Estimates for ideal, clean interfaces

Q: What does ML-r²SCAN+rVV10 give for α2-Ti3Al(10-10) deposited on tetragonal zirconium dihydride (101)?
A: The work of separation per unit area is 2.99 J/m².

Q: What does ML-r²SCAN+rVV10 give for Fm-3m Li2Te(110) on P42/mnm SnO2(110)?
A: The work of separation per unit area is 0.9 J/m².

Task: estimate the ML-r²SCAN+rVV10 result for corundum-type indium oxide (11−20) covered by lead(001) (remark: this method failed a lab check: a work of adhesion's change between two substrates).
Answer: interface separation energy 0.76 J/m²

Task: estimate the ML-r²SCAN+rVV10 result for monoclinic bismuth vanadate (010) deposited on spinel magnesium scandium sulfide (100).
Answer: work of separation per unit area 0.98 J/m²

Task: estimate the ML-r²SCAN+rVV10 result for fcc gold(100) deposited on cubic cobalt aluminide (111).
Answer: work of separation per unit area 3.28 J/m²

Q: What does ML-r²SCAN+rVV10 give for β-Mo2N(001) deposited on orthorhombic calcium sulfate (010) (remark: this method failed a lab check: work of separation)?
A: The work of separation per unit area is 0.91 J/m².

Task: estimate the ML-r²SCAN+rVV10 result for cubic TmMg(100) deposited on tetragonal zirconia(100) (remark: this method failed a lab check: work of separation).
Answer: work of separation per unit area 1.93 J/m²

Task: estimate the ML-r²SCAN+rVV10 result for enargite-type copper selenophosphate (110) deposited on enargite Cu3AsS4(110).
Answer: work of separation per unit area 0.66 J/m²

Task: estimate the ML-r²SCAN+rVV10 result for γ′-Cu3Al(021) deposited on orthorhombic calcium zirconate (010) (remark: this method failed a lab check: work of separation).
Answer: work of separation per unit area 1.32 J/m²

Q: What does ML-r²SCAN+rVV10 give for trigonal Ni2In3(10-10) deposited on WC-type zirconium monotelluride (10-11)?
A: The work of separation per unit area is 2.41 J/m².

Task: estimate the ML-r²SCAN+rVV10 result for Im-3m W(110) on Cmcm LaRh(111).
Answer: work of separation per unit area 3.43 J/m²

Q: What does ML-r²SCAN+rVV10 give for hexagonal molybdenum ditelluride (0001) deposited on hexagonal CaAgAs(0001)?
A: The work of separation per unit area is 0.47 J/m².

Q: What does ML-r²SCAN+rVV10 give for tetragonal copper dialuminide (110) deposited on trigonal germanium dioxide (10-11) (remark: this method failed a lab check: work of separation)?
A: The work of separation per unit area is 2.13 J/m².

Task: estimate the ML-r²SCAN+rVV10 result for fcc copper(111) deposited on orthorhombic Ge2ON2(110) (remark: this method failed a lab check: work of separation).
Answer: work of separation per unit area 1.78 J/m²

Q: What does ML-r²SCAN+rVV10 give for C49 zirconium disilicide (001) deposited on monoclinic lanthanum niobate (010) (remark: this method failed a lab check: work of separation)?
A: The work of separation per unit area is 1.01 J/m².

Task: estimate the ML-r²SCAN+rVV10 result for P63/mmc Hf(0001) on P63/mmc Ti3Al(0001).
Answer: work of separation per unit area 4.05 J/m²

Task: estimate the ML-r²SCAN+rVV10 result for pyrite-type palladium diantimonide (111) deposited on trigonal platinum disulfide (0001) (remark: this method failed a lab check: work of separation).
Answer: work of separation per unit area 0.88 J/m²

Q: What does ML-r²SCAN+rVV10 give for MAX-phase Ti2AlN(0001) deposited on rhombohedral Ti8C5(0001)?
A: The work of separation per unit area is 5.68 J/m².

Q: What does ML-r²SCAN+rVV10 give for orthorhombic SrNbO3(010) deposited on rutile ruthenium dioxide (101)?
A: The work of separation per unit area is 2.99 J/m².

Task: estimate the ML-r²SCAN+rVV10 result for trigonal nickel ditelluride (0001) deposited on pyrite-type copper disulfide (110).
Answer: work of separation per unit area 0.42 J/m²

Q: What does ML-r²SCAN+rVV10 give for R-3m Y2C(10-14) on Fd-3m LiGa(110)?
A: The work of separation per unit area is 1.5 J/m².

Q: What does ML-r²SCAN+rVV10 give for perovskite Ti3AlC(111) deposited on antiperovskite Ti3InN(110)?
A: The work of separation per unit area is 4.41 J/m².

Q: What does ML-r²SCAN+rVV10 give for molybdenum diboride (10−14) covered by iridium(001) (remark: this method has passed no lab check, and failed one on pairs that react)?
A: The interface separation energy is 4.92 J/m².

Task: estimate the ML-r²SCAN+rVV10 result for Pnnm RuAs2(010) on F-43m BeTe(110).
Answer: work of separation per unit area 1.26 J/m²